Predictions of a model fitted to DFT for real and hypothetical materials (not simulated directly)

Within ML-r2SCAN+rVV10, C<sub>11</sub>H<sub>13</sub>Br<sub>2</sub>N<sub>3</sub>Ni in P-1, #2 is found to have a shear modulus of elasticity of 6.0 GPa.